Surrogate-model predictions

crystal	functional	remark	interfacial work of separation [J m⁻²]
zirconium diboride (10-11)/tantalum triselenide (001)	ML-predicted r2SCAN+rVV10	-	1.56
P6/mmm VB2(10-11) on Ia-3 In2O3(110)	ML-predicted r2SCAN+rVV10	this method failed a lab check: work of separation	1.81
ScRh3 (100)/PZT 50/50 (100) [perovskite (110)]	ML-predicted r2SCAN+rVV10	this method failed a lab check: work of separation	2.37
chromium monoboride (111)/BaNb4O6 (100)	ML-predicted r2SCAN+rVV10	-	3.45
Fm-3m LaTe(100) on Pnma Nb2C(100)	ML-predicted r2SCAN+rVV10	-	1.93
tungsten carbide (10-10)/ZrRh3 (100)	ML-predicted r2SCAN+rVV10	-	5.81
Zr3GeO8 (001)/tetragonal hafnium oxide (001)	ML-predicted r2SCAN+rVV10	-	3.43
hexagonal cobalt (0001)/PrCd (100)	ML-predicted r2SCAN+rVV10	-	3.38
iridium (111)/hafnium oxide (001) (baddeleyite structure) interface	ML-predicted r2SCAN+rVV10	this method failed a lab check: a work of adhesion's change between two substrates	1.48
P63/m Nb3Se4(10-10) on C2/m Ni3Sn4(20-1)	ML-predicted r2SCAN+rVV10	-	1.42
diplatinum silicide (101)/RuAl2 (001)	ML-predicted r2SCAN+rVV10	this method failed a lab check: work of separation	3.14
sodium nitrate (10-11)/bismuth niobate (010)	ML-predicted r2SCAN+rVV10	-	0.43
CuAu (101)/zirconium carbide (001) (rock salt type) interface	ML-predicted r2SCAN+rVV10	this method has passed no lab check, and failed one on pairs that react	2.13
tin (100)/N-terminated ditantalum nitride (0001) (ε-Fe2N type) interface	ML-predicted r2SCAN+rVV10	this method has passed no lab check, and failed one on pairs that react	0.98
calcium (111)/hexagonal niobium nitride (10-10)	ML-predicted r2SCAN+rVV10	-	2.48
silver (111)/ZrIr3 (111)	ML-predicted r2SCAN+rVV10	-	3.23